Values estimated by a neural network for real and hypothetical materials (not simulated directly):

compound & space group & functional & N(E$_{F}$) [per eV per atom] \\
\hline
BaSrGa$_{2}$Si$_{2}$ & #194 & ML-DFT (r2SCAN) & 0.409 \\
YIn4 & Imma & ML-DFT (r2SCAN) & 0.396 \\